Estimated by a model fitted to DFT

Compound & Theory & Remark & W_sep [J/m^2] \\
\hline
PdHg(111)/InP(110) interface & ML-estimated r2SCAN+rVV10 & this method failed a lab check: work of separation & 1.57 \\
Au(110)/CoGa3(100) interface & ML-estimated r2SCAN+rVV10 & - & 2.55 \\
P21/c Pt5Se4(001) on I-43d Th3Sb4(110) & ML-estimated r2SCAN+rVV10 & this method failed a lab check: work of separation & 1.75 \\
Pm-3m MgPd(110) on P63/mmc Ti2GaN(10-10) & ML-estimated r2SCAN+rVV10 & - & 1.75 \\
TiH2(112)/AlTaO4(010) interface & ML-estimated r2SCAN+rVV10 & this method failed a lab check: work of separation & 1.67 \\
Ba2ZrS4(001)/CsPbF3(110) interface & ML-estimated r2SCAN+rVV10 & - & 0.43 \\
Zr2Se(010)/GaSe(0001) [P6_3/mmc] interface & ML-estimated r2SCAN+rVV10 & this method failed a lab check: work of separation & 1.25 \\
Pna21 MgGeN2(100) on R-3m CsICl2(11-20) & ML-estimated r2SCAN+rVV10 & - & 0.75 \\
ScTe(10-10)/Ir(111) interface & ML-estimated r2SCAN+rVV10 & - & 2.11 \\
Fm-3m NiSi2(111) on Pm-3m YAg(111) & ML-estimated r2SCAN+rVV10 & - & 2.52 \\
Fm-3m ThO2(110) on Fd-3m MgAl2O4(110) & ML-estimated r2SCAN+rVV10 & - & 1.53 \\
Pnma TiSi(001) on Pm-3m CsHgF3(110) & ML-estimated r2SCAN+rVV10 & this method failed a lab check: work of separation & 2.31 \\
NaCl(100)/MnSe(100) interface & ML-estimated r2SCAN+rVV10 & - & 0.68 \\
P21/m ZrSe3(001) on Pm-3m CsPbF3(100) & ML-estimated r2SCAN+rVV10 & - & 0.26 \\
V2AlC(0001)/YNi2(111) interface & ML-estimated r2SCAN+rVV10 & - & 3.67 \\
Pb(001) deposited on IrO2(101) & ML-estimated r2SCAN+rVV10 & this method has passed no lab check, and failed one on pairs that react & 1.74 \\
Fm-3m Ag(110) on P63/mmc V2AlC(0001) & ML-estimated r2SCAN+rVV10 & - & 2.84 \\
CuAl2(211)/AuI(001) interface & ML-estimated r2SCAN+rVV10 & this method failed a lab check: work of separation & 0.44 \\
Cu2GeS3(010)/Dy2O3(110) interface & ML-estimated r2SCAN+rVV10 & - & 1.23 \\
Fd-3m LaMg2(111) on Pnma LaGaO3(110) & ML-estimated r2SCAN+rVV10 & this method failed a lab check: work of separation & 2.03 \\
PdAs2(100)/rhombohedral Ga2O3(0001) interface & ML-estimated r2SCAN+rVV10 & this method failed a lab check: work of separation & 0.73 \\
SnSe(010) [Cmcm]/AlF3(10-11) interface & ML-estimated r2SCAN+rVV10 & - & 0.21 \\
PrHg(100)/Zr5Al3C(10-10) interface & ML-estimated r2SCAN+rVV10 & - & 2.45 \\
ZrGe(010)/Ca2Nb2O7(110) interface & ML-estimated r2SCAN+rVV10 & this method failed a lab check: work of separation & 1.21 \\